compound; space group; functional; enthalpy of formation [eV atom⁻¹]
LaO3Sc; Pnma; ML-r²SCAN+rVV10; -3.91